However they are worded, all statements below give machine-learned estimates of the named method's results, not calculations or measurements. Some random noise has been added.

Property: binding energy (neutral pair relative to its separate neutral parts, positive if bound); system: the 1NN complex of Br substituting for S with an interstitial Ta atom in ZnS (F-43m); estimated HSE06 value: 0.18 eV.
The estimated r2SCAN result for the relaxed work of adhesion of an interface holding S at a coverage of 1/3 ML between Ag(111) and rutile-type GeO2(101) (remark: not checked against measurements) is 0.30 J/m².
The predicted pairwise binding energy for one Ru atom in place of a host Y atom adjacent to an interstitial Ti atom in Y2O3 (Ia-3) (remark: all defects neutral), using estimated HSE06, is 4.4 eV.
Estimated binding energy (neutral pair relative to its separate neutral parts, positive if bound) for Cd occupying one Ge site and Sr on the Si sublattice in adjacent positions in the SiGe (F-43m) lattice (estimated HSE06): 1.55 eV.
